| formula | space group | system | method | remark | result |
|---|---|---|---|---|---|
| Sc2Te3 | Fddd, orthorhombic | nitrogen-for-tellurium substitution (NTe) | ML-r2SCAN+rVV10 with HSE06 band edges | further charges may be stable | transition level above valence band (0/-1) 0.0 eV |
| Ge/Ga0.25Al0.75P heterojunction on Si0.75Ge0.25(001) | - | - | ML-HSE06 with spin–orbit coupling | this method failed a lab check | hole barrier from the first layer into the second 1.6 eV |
| BeCo4Mn2Si | P4/mmm, tetragonal | - | ML-r²SCAN | without LO-TO splitting | highest zone-center phonon frequency 450 cm⁻¹ |
| NaPrTe2 | Fd-3m, cubic | magnesium-for-praseodymium substitution (MgPr) | ML-r2SCAN+rVV10 with HSE06 band edges | further charges may be stable; 4f levels left out | transition level above valence band (0/-1) 0.2 eV |